crystal, method, remark, hole barrier from the first layer into the second [eV]
CaSnO3/La0.5Bi0.5AlO3 on CaTiO3(001), an ML model of a dielectric-dependent hybrid with spin–orbit coupling, this method failed a lab check, -1.04
β-Al1.5In0.25Ga0.25O3/β-Al0.25In0.5Ga1.25O3 grown on β-Ga2O3(010), an ML model of a dielectric-dependent hybrid with spin–orbit coupling, this method failed a lab check, -0.33
β-Ga1.25Al0.75O3/β-Ga0.75Al1.25O3 grown on β-AlIn0.5Ga0.5O3(010), an ML model of a dielectric-dependent hybrid with spin–orbit coupling, this method failed a lab check, 0.10
SrSnO3/KTaO3 grown on BiInO3(001), an ML model of a dielectric-dependent hybrid with spin–orbit coupling, this method failed a lab check, -0.52